Surrogate-model predictions

compound	method	remark	work of separation [J m-2]
PdS (110)/Ar (100) stack	surrogate r2SCAN+rVV10	-	0.1
P213 FeSi(100) on Pm-3m KHgF3(110)	surrogate r2SCAN+rVV10	-	2.2
HfSe3 (001)/CsICl2 (01-12) stack	surrogate r2SCAN+rVV10	-	0.2
TbMg (111)/Ni (100) stack	surrogate r2SCAN+rVV10	-	3.3
cubic NbN (100)/Ca2PI (0001) stack	surrogate r2SCAN+rVV10	this method failed a lab check: work of separation	0.4
Tb (0001)/Y6WO12 (01-12) stack	surrogate r2SCAN+rVV10	this method failed a lab check: work of separation	2.3
FeSn (20-21)/TiIr3 (110) stack	surrogate r2SCAN+rVV10	-	3.6
RhSi (111)/Ho (0001) stack	surrogate r2SCAN+rVV10	-	4.1